A fitted model's guesses for known or invented materials (not simulated directly).

When a Mo5Si3(110) [I4/mcm] contact to CdCN2(11-20) [R-3m] is calculated with ML-r2SCAN+rVV10 with HSE06 band edges (remark: this method failed a lab check), the hole barrier height is 1.94 eV.
When Hf3NbMn2 (space group P4/mmm, #123) is calculated with ML-DFT (r2SCAN), the ρλ product along the least favorable axis is 33.3 ×10⁻¹⁶ Ω m².
When Zn3PdOs8 (space group P3m1, #156) is calculated with ML-DFT (r2SCAN), the density of states at the Fermi level is 0.646 per eV per atom.
When a Ru(10-11) [P63/mmc]/Ba4As2O(001) [I4/mmm] stack is calculated with ML-r2SCAN+rVV10, the minimum distance across the interface d_min is 2.53 Å.
We ran ML-DFT (r2SCAN) on CaPt4Ga2Si (space group R-3m, #166) and found that its interband ε2 at 0.5 eV is 42.2.
When Ruddlesden–Popper K2NiF4 is calculated with ML-r2SCAN+U, the mean-field critical temperature is 206 K.
When Ti3Sn5Te9 (space group P42/mcm, #132) is calculated with ML-r2SCAN+rVV10, the imaginary part of the dielectric function at 633 nm is 22.3.
When Tl(H2)(SH) (space group Pmc21, #26) is calculated with ML-r2SCAN+rVV10, the electron density-of-states effective mass is 0.93 m0.